Rough figures, taken from calculations and perturbed at random

Diffusion of N-site C via N vacancies in wurtzite AlN (P63mc) (q = +2) was studied in approximate HSE06, where its migration energy barrier E_m parallel to the (0 0 1) plane equals 3.33 eV.

Within approximate HSE06, the Si_Zr–O_i complex in monoclinic ZrO2 (remark: the host may rearrange around Si_Zr–O_i(+2)) is found to have an association energy (energy released on pairing) for Fermi level at the host's own trapped hole's level of 0.54 eV.

Pt migration by the interstitial mechanism in ZrSiO4 (I41/amd) (zircon-type, charge 0) was studied in approximate HSE06, where its migration barrier along [0 0 1] equals 0.61 eV.

Al on C's site next to interstitial H in C (Fd-3m) was studied in approximate HSE06, where its association energy (energy released on pairing) for (Al_C-H_i)′ from Al_C′ + H_i^× equals 0.05 eV.

The Si_Hf–Ti_Hf complex in m-HfO2 was studied in approximate HSE06 (remark: the host may rearrange around Si_Hf–Ti_Hf(+2)), where its (+2/+1) defect level below the bottom of the conduction band equals 5.05 eV.

The P_Si–O_i complex in beta-Si3N4 was studied in approximate HSE06 (remark: the host may rearrange around P_Si–O_i(-3); the host may rearrange around O_i(-2)), where its association energy (energy released on pairing) for (P_Si-O_i)′′′ from P_Si′ + O_i′′ equals 0.04 eV.

Sb on Si's site next to Zn on Si's site in diamond cubic Si (Fd-3m) was studied in approximate HSE06, where its (0/-1) defect level above the top of the valence band equals 0.24 eV.

Within approximate HSE06, the complex formed by a vanadium-for-Si substitution and a vacancy on the C sublattice in 4H-SiC (P63mc) is found to have an association energy (energy released on pairing) for neutral defects of 2.35 eV.